Approximate values from a learned model for real and hypothetical materials:

Task: estimate the ML-r²SCAN+rVV10 result for P-62m SrP(10-10) on R-3m BaTiF6(11-20) (remark: this method failed a lab check).
Answer: ideal work of separation (W_sep) 0.9 J/m^2

Q: What does ML-r²SCAN+rVV10 give for Fm-3m K2Se(111) grown on Cmcm InPO4(011) (remark: this method failed a lab check)?
A: The ideal work of separation (W_sep) is 0.7 J/m^2.

Q: What does ML-r²SCAN+rVV10 give for Fm-3m HfO2(111) on Ia-3 Lu2O3(100) (remark: this method failed a lab check)?
A: The ideal work of separation (W_sep) is 1.8 J/m^2.

Task: estimate the ML-r²SCAN+rVV10 result for P6_3/mmc Zr(0001) grown on I4/mmm Pa(110) (remark: this method failed a lab check).
Answer: ideal work of separation (W_sep) 3.4 J/m^2

Q: What does ML-r²SCAN+rVV10 give for Fm-3m NiSi2(110) on P42/mnm ZnF2(110) (remark: this method failed a lab check)?
A: The ideal work of separation (W_sep) is 0.6 J/m^2.

Task: estimate the ML-r²SCAN+rVV10 result for Pa-3 MgSe2(100) grown on Cmcm BaZnOS(010) (remark: this method failed a lab check).
Answer: ideal work of separation (W_sep) 0.5 J/m^2

Q: What does ML-r²SCAN+rVV10 give for R-3m KDyS2(10-14) grown on Pa-3 PtAs2(100) (remark: this method failed a lab check)?
A: The ideal work of separation (W_sep) is 0.7 J/m^2.

Task: estimate the ML-r²SCAN+rVV10 result for F-43m SiC(110) grown on Pnma Ni2Si(100) (remark: this method failed a lab check).
Answer: ideal work of separation (W_sep) 3.5 J/m^2

Q: What does ML-r²SCAN+rVV10 give for Fm-3m Ag(100) on P-3m1 SiTe2(01-11), fit 4 (remark: this method failed a lab check)?
A: The ideal work of separation (W_sep) is 1.1 J/m^2.

Task: estimate the ML-r²SCAN+rVV10 result for P-3m1 PtSe2(0001) on R-3 ZnSnF6(01-12) (remark: this method failed a lab check).
Answer: ideal work of separation (W_sep) 0.2 J/m^2

Task: estimate the ML-r²SCAN+rVV10 result for Cmc2_1 Zn2PN3(100) grown on F-43m ZnSe(110) (remark: this method failed a lab check).
Answer: ideal work of separation (W_sep) 0.6 J/m^2

Task: estimate the ML-r²SCAN+rVV10 result for P63/mmc Co(0001) on R-3m Bi2Te2S(0001) (remark: this method failed a lab check).
Answer: ideal work of separation (W_sep) 1.1 J/m^2

Task: estimate the ML-r²SCAN+rVV10 result for P6_3/mmc WS2(0001) grown on P6_3/mmc MnBi(10-11) (remark: this method failed a lab check).
Answer: ideal work of separation (W_sep) 0.7 J/m^2

Task: estimate the ML-r²SCAN+rVV10 result for Pm-3m ScRh3(111) grown on Pm-3m Ca3SnO(110) (remark: this method failed a lab check).
Answer: ideal work of separation (W_sep) 1.7 J/m^2

Q: What does ML-r²SCAN+rVV10 give for P6_322 CaTa4O11(11-20) grown on F-43m BeTe(100) (remark: this method failed a lab check)?
A: The ideal work of separation (W_sep) is 1.3 J/m^2.

Task: estimate the ML-r²SCAN+rVV10 result for Fd-3m MgCu2(100) grown on F-43m ZnSe(110) (remark: this method failed a lab check).
Answer: ideal work of separation (W_sep) 1.3 J/m^2